Surrogate-model predictions

Fm3̄m ScAs(100) on a P3̄m1 Sb₂Te(0001) substrate / surrogate r2SCAN+rVV10 / W_sep: 0.54 J m⁻²
P6̄m2 WC(101̄0) on a Pm3̄m SrTl(111) substrate / surrogate r2SCAN+rVV10 / W_sep: 2.02 J m⁻²
Fm3̄m Ac(111) on a Pm3̄m TiIr₃(110) substrate / surrogate r2SCAN+rVV10 / W_sep: 4.13 J m⁻²
I41md NbAs(101) on I4/mcm Zr2Si(001) / surrogate r2SCAN+rVV10 / W_sep: 3.65 J m⁻²
Fd-3m PrPt2(111) on P6222 NbGe2(0001) / surrogate r2SCAN+rVV10 / W_sep: 3.09 J m⁻²
P63/mcm Hf5Ge3(10-10) on Pm-3m AuZn(110) / surrogate r2SCAN+rVV10 / W_sep: 3.63 J m⁻²
I4/mcm Ta2Si(112) on Fm-3m BaF2(111) / surrogate r2SCAN+rVV10 (remark: this method failed a lab check: work of separation) / W_sep: 0.87 J m⁻²
I4/mcm Zr₂Ni(110) on a Fddd RuAl₂(001) substrate / surrogate r2SCAN+rVV10 (remark: this method failed a lab check: work of separation) / W_sep: 3.45 J m⁻²
Im-3m Na(110) on Pnma Ru2Si(010) / surrogate r2SCAN+rVV10 / W_sep: 1.47 J m⁻²
Pnma IrGe(101) on a P4/mmm PdHg(111) substrate / surrogate r2SCAN+rVV10 / W_sep: 2.4 J m⁻²
Fm3̄m DyH₂(110) on a Fm3̄m Rh(110) substrate / surrogate r2SCAN+rVV10 / W_sep: 3.58 J m⁻²
Fd3̄m LuRh₂(110) on a Pa3̄ MgSe₂(110) substrate / surrogate r2SCAN+rVV10 (remark: this method failed a lab check: work of separation) / W_sep: 2.67 J m⁻²
P3121 IrGe4(10-11) on I4/mmm OsAl2(001) / surrogate r2SCAN+rVV10 (remark: this method failed a lab check: work of separation) / W_sep: 2.58 J m⁻²
P-6m2 TaN(10-10) on P4/mmm MnGa(001) / surrogate r2SCAN+rVV10 / W_sep: 3.02 J m⁻²
P4/mmm PdHg(111) on a Pm3̄m LaPd₃(110) substrate / surrogate r2SCAN+rVV10 / W_sep: 2.59 J m⁻²
R3̄m LiPb(112̄0) on a Fm3̄m Ni(100) substrate / surrogate r2SCAN+rVV10 / W_sep: 2.49 J m⁻²
I4/mcm Zr₂Si(101) on an I4/mcm TiSb₂(101) substrate / surrogate r2SCAN+rVV10 / W_sep: 3.24 J m⁻²
Pnma SrRuO₃(010) on a Fm3̄m LaH₂(110) substrate / surrogate r2SCAN+rVV10 / W_sep: 3.81 J m⁻²
P3̄m1 CaZn₂P₂(101̄1) on an I4/mcm SrS₂(100) substrate / surrogate r2SCAN+rVV10 / W_sep: 0.66 J m⁻²
I4/mcm Hf2Si(001) on Fm-3m Au(100) / surrogate r2SCAN+rVV10 / W_sep: 4.46 J m⁻²
Pm3̄m CoAl(110) on a Fm3̄m NaCl(100) substrate / surrogate r2SCAN+rVV10 (remark: this method failed a lab check: work of separation) / W_sep: 0.25 J m⁻²
Pm3̄n Nb₃Au(110) on a Fm3̄m NaH(100) substrate / surrogate r2SCAN+rVV10 (remark: this method failed a lab check: work of separation) / W_sep: 1.32 J m⁻²
Pnma BaCeO3(010) on Fm-3m LiF(100) / surrogate r2SCAN+rVV10 / W_sep: 0.63 J m⁻²
Pm-3m ZrIr3(110) on Fm-3m Pd(100) / surrogate r2SCAN+rVV10 / W_sep: 4.56 J m⁻²
P6₃/m Ti₃Se₄(112̄0) on a P4₂/mnm MoO₂(100) substrate / surrogate r2SCAN+rVV10 / W_sep: 0.81 J m⁻²
P-3m1 PtSe2(0001) on Cc Cu2SiS3(010) / surrogate r2SCAN+rVV10 (remark: this method failed a lab check: work of separation) / W_sep: 0.26 J m⁻²
I4̄ ZnGa₂S₄(100) on a Fd3̄m Ca₂Ta₂O₇(100) substrate / surrogate r2SCAN+rVV10 / W_sep: 1.05 J m⁻²
P6₃/mmc Ti₂AlC(0001) on a P6₃/mmc Cd(101̄0) substrate / surrogate r2SCAN+rVV10 / W_sep: 3.27 J m⁻²
Fm-3m NaBr(100) on F-43m TiCoSb(100) / surrogate r2SCAN+rVV10 / W_sep: 0.82 J m⁻²
P6₃/mmc VP(101̄0) on a P6̄2m TaN(112̄0) substrate / surrogate r2SCAN+rVV10 / W_sep: 1.7 J m⁻²
Fm3̄m K₂Pt(110) on a R3̄m RbLaS₂(0001) substrate / surrogate r2SCAN+rVV10 / W_sep: 0.46 J m⁻²
I4/m Nb4N5(100) on I41md NbAs(101) / surrogate r2SCAN+rVV10 / W_sep: 2 J m⁻²